At the ML-DFT-r2SCAN level, Na2LaTbTe2S2 (space group P-3m1, No. 164) (temperature: 300) shows a Tr(κ_L)/3 of the isotopically pure material at 300 K (BTE, r2SCAN functional) of 2.03 W/(m·K).